Compound  Functional  Remark  Separation work [J/m2]
F-43m AlAs (110) grown on P-3m1 Ge2Sb2Te5 (0001), fit 2  ML-r²SCAN+rVV10  this method failed a lab check  0.28
P4_12_12 SiO2 (001) grown on I-42d CdSiAs2 (110)  ML-r²SCAN+rVV10  this method failed a lab check  1.44
P-3m1 BaMg2P2 (10-11) grown on Pm-3m BaSnO3 (110)  ML-r²SCAN+rVV10  this method failed a lab check  1.03
Pm-3m SmRh (100) grown on Fm-3m SrF2 (111)  ML-r²SCAN+rVV10  this method failed a lab check  0.79
R3c Ag3AsS3 (11-20) grown on P6_3mc PbI2 (0001)  ML-r²SCAN+rVV10  this method failed a lab check  0.25
P-31m BaSb2O6(10-12) on Pm-3m TiRe(110)  ML-r²SCAN+rVV10  this method failed a lab check  3.49
I4/mcm Zr2Si (001) grown on Pbca PdS2 (001)  ML-r²SCAN+rVV10  this method failed a lab check  3.39
Fm-3m BaTe (100) grown on P-62m TaN (10-10), fit 4  ML-r²SCAN+rVV10  this method failed a lab check  1.50
Pm-3m CsBr(110) on Pnma GeS(100)  ML-r²SCAN+rVV10  this method failed a lab check  0.28
Fm-3m LiF (100) grown on Fm-3m YSb (100)  ML-r²SCAN+rVV10  this method failed a lab check  0.35
P63mc AlN(10-10) on P-421m BaS3(100)  ML-r²SCAN+rVV10  this method failed a lab check  1.12
P-3m1 ZrTe2 (0001) grown on P3_121 GeO2 (10-10), fit 2  ML-r²SCAN+rVV10  this method failed a lab check  0.33
F-43m BN(110) on Pnma LaGaO3(001)  ML-r²SCAN+rVV10  this method failed a lab check  2.17
P-62m TaN (10-11) grown on P4/mmm MnPt (110)  ML-r²SCAN+rVV10  this method failed a lab check  3.07
I4/mmm Pt2Si (112) grown on Pnma ThS2 (011), fit 2  ML-r²SCAN+rVV10  this method failed a lab check  1.20
P-1 HfZrO4 (001) [baddeleyite (001)] grown on P3_221 SiO2 (10-10)  ML-r²SCAN+rVV10  this method failed a lab check  3.85
Cmcm YGe (001) grown on Fm-3m Ag2S (110)  ML-r²SCAN+rVV10  this method failed a lab check  1.85
P-4m2 AlInAs2 (001) [zincblende (100)] grown on P-4m2 InGaAs2 (001) [zincblende (100)], fit 3  ML-r²SCAN+rVV10  this method failed a lab check  1.61
P2_1/m ZrSe3 (001) grown on P3_221 SiO2 (10-11), fit 2  ML-r²SCAN+rVV10  this method failed a lab check  0.61
Fm-3m Li3Sb(100) on C2/c SrAl4O7(110), fit 2  ML-r²SCAN+rVV10  this method failed a lab check  1.75
Pm-3m TmAu (100) grown on I-4 BAsO4 (100)  ML-r²SCAN+rVV10  this method failed a lab check  4.71
Fm-3m K2O (111) grown on Cmcm Ta3N5 (001)  ML-r²SCAN+rVV10  this method failed a lab check  1.76
Fm-3m NaBr(100) on F-43m GaAs(110), fit 2  ML-r²SCAN+rVV10  this method failed a lab check  0.19
P6_3/mmc Ta2GaC (0001) grown on P-31m SrSb2O6 (11-20)  ML-r²SCAN+rVV10  this method failed a lab check  4.56